These calculated values have been blurred a little, so none is exact

formula; case; functional; charge-neutral pair binding energy [eV]
polar orthorhombic HfO2; one Zr atom in place of a host Hf atom and a vacancy left by a missing O atom on neighbouring sites; approximate HSE06; 0.28